Approximate values: calculated results with some random noise added.

Applied to P for Si in plane 5 (site 3, with 1 Ge and 3 Si as neighbours) at a contact of amorphous Ti0.50(Si,Ge)0.50 on Si0.5Ge0.5, wide sample 3, approximate HSE06 (Ansatz, unrelaxed) gives the segregation energy from the bulk as about -0.8 eV.
Our approximate HSE06 (VASP, unrelaxed) estimate of the segregation energy from the bulk for S for Si in plane 1 (site 1, with 4 Si as neighbours) at a contact of amorphous Pt0.50Si0.50 on Si, sample 1 is about -1.4 eV.
For reference, the approximate r²SCAN (Ansatz, on VASP's structure) segregation energy from the bulk for C for Si in plane 1 (site 2, with 1 Ti, 2 Ge and 2 Si as neighbours) at a contact of amorphous Ti0.50(Si,Ge)0.50 on Si0.5Ge0.5, sample 9 is 0.48 eV.
The segregation energy from the bulk obtained with approximate r²SCAN (VASP, relaxed) for P_Si at the a-Ti₀.₃₃(Si,Ge)0.67/Si₀.₅Ge₀.₅ contact (sample 3, plane 3, site 1, neighbours: 1 Ge, 3 Si) is about -0.53 eV.
